Room-temperature ML-estimated incompressibility of Cr₂Sm₂C₃ [#12]: 139 GPa
Room-temperature ML-estimated incompressibility of Mo₂NiS₄: 107 GPa
Room-temperature ML-estimated incompressibility of SrEu₂Cu₁.₈S₀.₂O₆: 107 GPa
Room-temperature ML-estimated incompressibility of Pb₂Eu₂O₇: 178 GPa